Machine-learning estimates, not calculations

According to ML-estimated HSE06, the first-neighbour pair formed by S substituting for O and a vacancy on the O sublattice in tetragonal SnO has a binding energy (positive if they attract) (between neutral defects) of 0.21 eV.
According to ML-predicted r2SCAN, the +2 state of mobile interstitial Ba in SnO2 (P42/mnm) (rutile) has a diffusion barrier of 1.34 eV.
At the ML-predicted DFT-HSE06 level, the complex formed by a selenium-for-sulfur substitution and interstitial vanadium in 2H-WS2 shows a binding energy (positive if they attract) (Se_S(0) + vanadium_i(0) → Se_S–vanadium_i(0)) of 0.03 eV.
According to ML-HSE06, a single O atom replacing Ga and one Ti atom in place of a host Ga atom side by side in InGaZnO4 (P2/m) (an ordered alloy) (remark: shallow levels aren't counted) has a +1/0 charge-state transition energy above the VBM of 2.06 eV.